## face-centered cubic Au(111)/H-phase Ti₂AlN(0001) interface, lattice match 2
ML-r2SCAN+rVV10 results
remark: this method failed a lab check
work of separation (WoS): 4.49 J m⁻²